Machine-learning estimates, not calculations

RuO₂ (110) (P4₂/mnm)/AgI (110) (F-43m); ML-predicted r²SCAN+rVV10 (remark: this method failed a lab check: work of separation); W_sep 0.76 J m-2
NiGe (011) (MnP structure) with a NiAl (110) overlayer; ML-predicted r²SCAN+rVV10 (remark: this method has passed no lab check, and failed one on pairs that react); W_sep 2.55 J m-2
PrN (100) (Fm-3m)/CaHCl (001) (P4/nmm); ML-predicted r²SCAN+rVV10; W_sep 0.51 J m-2
Co₂Si (101) (Pnma)/WN (10-10) (P-6m2); ML-predicted r²SCAN+rVV10; W_sep 2.83 J m-2